Surrogate-model predictions for materials that may not exist.

- a-Hf28.3Si5.9B5.1O30.4N30.4: ML-r2SCAN meta-GGA (remark: a learned potential made the glass) static dielectric constant 19.4